Estimated by a model fitted to DFT

crystal; space group; system; functional; remark; result
ZrO2; -; Cr_int^+3, tetragonal; ML-predicted r2SCAN; -; migration barrier 2.4 eV
alpha-Al2O3; R-3c; C interstitial as a nearest neighbour of Ge on the Al sublattice; surrogate HSE06; -; binding energy (Fermi level at the valence band's top) -2.19 eV
hexagonal La2O3; -; interstitial Mn atom in the first coordination shell of a single Sc atom replacing La; ML-predicted HSE06; -; binding energy of the complex formed via Sc_La(0) + Mn_i(+2) → Sc_La–Mn_i(+2) 0.66 eV
GaAs; F-43m; mobile interstitial Co carrying total charge 0, zinc-blende; estimated r2SCAN; -; kinetic barrier to long-range diffusion 0.29 eV
m-HfO2; -; Cu_Hf-La_Hf complex; estimated HSE06; -; binding energy for E_F pinned at the host's own trapped hole's level 0.96 eV
silicon; -; Se on Si's site next to interstitial Cr; estimated HSE06; shallow levels aren't counted; thermodynamic +2/+1 level above the valence band 0.23 eV
bulk 2H-WS2; -; Lu on W's site next to a vacancy of W; estimated HSE06; -; binding energy with the Fermi level at the valence band's top 1.25 eV
zinc-blende GaSb; F-43m; single Hf atom replacing Ga immediately neighbouring the Ga vacancy; estimated HSE06; shallow levels aren't counted; position of the -1/-2 level above the VBM 0.21 eV
4H-SiC; -; Ga_Si substitutional defect and a single Ge atom replacing C side by side; estimated HSE06; -; binding energy (attraction positive) for Ga_Si(-1) + Ge_C(+1) → Ga_Si–Ge_C(0) 0.79 eV
wurtzite AlN; -; Sc_Al-Zr_Al pair; surrogate HSE06; -; binding energy (positive if they attract) (between neutral defects) 0.35 eV
wurtzite GaN; -; Cd on Ga's site next to interstitial Fe; ML-predicted HSE06; -; complex binding energy for total charge -1 0.3 eV
wurtzite BeO; -; substitutional As on the O sublattice paired with F on the O site; surrogate HSE06; shallow levels aren't counted; depth of the +1/0 level below the CBM 6.58 eV
YOF; -; Sn interstitial in the +2 charge state, rhombohedral; estimated HSE06; -; migration barrier 1.82 eV
diamond; -; 1NN complex of one Te atom in place of a host C atom with interstitial Fe; ML-HSE06; -; fixed-charge binding energy for Te_C(0) + Fe_i(0) → Te_C–Fe_i(0) 2.02 eV
rutile SnO2; P42/mnm; complex of In substituting for Sn and La at a Sn site; ML-HSE06; -; fixed-charge binding energy (q = -2) -0.36 eV
rutile TiO2; P42/mnm; Ga substituting for Ti next to La substituting for Ti; ML-estimated HSE06; -; binding energy of the pair in charge state 0 0.69 eV